Machine-learning estimates, not calculations

Formula & Space group & Case & Theory & Result \\
\hline
bixbyite In2O3 & - & Ga_In-N_i pair & surrogate HSE06 & binding energy of the 0 complex 0.42 eV \\
C & Fd-3m & one Fe atom in an interstitial position and S on the C sublattice on neighbouring sites & estimated HSE06 & fixed-charge binding energy (q = +1) 1.63 eV \\
alpha-Al2O3 & R-3c & complex of As substituting for O and a Cu_i interstitial & ML-HSE06 & energy released by the reaction As_O(+2) + Cu_i(+2) → As_O–Cu_i(+4) -0.53 eV \\
SnO2 & P42/mnm & Zr on interstitial sites in the +2 charge state, rutile & ML-HSE06 & migration barrier 1.52 eV \\